formula	space group	case	theory	remark	result
Th₂Ni₂Cd	Cmmm	(1 0 0) facet	ML-r2SCAN	-	adsorption energy of H by r2SCAN -0.79 eV
crystalline Ru3Ir on amorphous Al2O3 with 7 O/nm² between them	-	-	ML-r2SCAN	a learned potential made the glass; this method failed a lab check	effective work function 6.25 eV
Si-Al-Ti-Y-O glass (cation ratio Si:Al:Ti:Y = 62:19:17:2)	-	-	an ML model of a learned potential	-	density 2.47 g/cm³
single-layer GaSe contacted by PtTe₂	-	-	ML-r²SCAN+rVV10 with HSE06 band edges	this method failed a lab check	electron barrier 0.98 eV
Ti₆In₉Ge₇Sb₇O₄₃	P3	at 300 K	ML-r2SCAN	-	isotopically pure lattice thermal conductivity 2.51 W/(m K)
germanium-arsenic-tellurium-selenium glass (12 at.% Ge, 24 at.% As, 24 at.% Te and 40 at.% Se)	-	-	ML-r²SCAN+rVV10	a learned potential made the glass	density 4.70 g/cm³
hexagonal Pd₂Si (0001) deposited on defect chalcopyrite ZnAl₂Se₄ (100)	-	-	ML-r²SCAN+rVV10	this method failed a lab check	work of separation 0.94 J/m²
rhombohedral GeSb₂Te₄ (0001)/tetragonal InGaSb₂ (112) [zincblende (110)] heterointerface	-	-	ML-r²SCAN+rVV10 with HSE06 band edges	-	valence offset (film less substrate) -0.25 eV
Ge/W/Al-doped ZnO glass (7 cation % Ge, 6 cation % W and 4 cation % Al)	-	-	ML-r²SCAN+rVV10	a learned potential made the glass	Young's modulus 87 GPa
TbGeTe₃	R3̄	-	ML-r²SCAN+D4	4f levels left out	estimated band gap 1.04 eV
Sr₄Tb₃Al₇Tl₈In₂	P4̄m2	-	ML-r2SCAN	-	bulk modulus 52 GPa
rubidium trifluorocadmate	Pm3̄m	-	ML-HSE06	-	formation energy -2.57 eV per atom